{"formula": "La-Zr-Ga compound LaZr2Ga", "sg": "Pna2_1, no. 33", "xc": "ML-r²SCAN", "formation energy [eV/atom]": -0.29}
{"formula": "Ra2AgF8 (radium silver fluoride)", "sg": "Immm, no. 71", "xc": "ML-r²SCAN", "formation energy [eV/atom]": -2.80}
{"formula": "Y7Os2S2 (yttrium osmium sulfide)", "sg": "Imm2, no. 44", "xc": "ML-r²SCAN", "formation energy [eV/atom]": -0.95}
{"formula": "FeIn2SbO", "sg": "P4/mmm", "xc": "ML-r²SCAN", "formation energy [eV/atom]": -0.40}
{"formula": "As4Se8SO3", "sg": "P1, no. 1", "xc": "ML-r2SCAN+rVV10", "formation energy [eV/atom]": -0.34}
{"formula": "KSr6Nb2Sb6O10", "sg": "P4/nmm, no. 129", "xc": "ML-HSE06", "formation energy [eV/atom]": -2.15}
{"formula": "Bi2TeS2", "sg": "C2/m, no. 12", "xc": "ML-r2SCAN+rVV10", "formation energy [eV/atom]": -0.33}
{"formula": "BaY6MoON7", "sg": "P4/mmm", "xc": "ML-r2SCAN+rVV10", "formation energy [eV/atom]": -1.89}
{"formula": "K2PuF6 (potassium plutonium fluoride)", "sg": "Immm, no. 71", "xc": "ML-r2SCAN+U", "formation energy [eV/atom]": -3.59}
{"formula": "Mn7Sn2As4O23", "sg": "Pc, no. 7", "xc": "ML-r2SCAN+U", "formation energy [eV/atom]": -1.81}
{"formula": "ScNi4Sn", "sg": "P21/m", "xc": "ML-r²SCAN", "formation energy [eV/atom]": -0.32}
{"formula": "Rb2PbNpS4 (rubidium lead neptunium sulfide)", "sg": "P2/m, no. 10", "xc": "ML-r2SCAN+rVV10", "formation energy [eV/atom]": -1.48}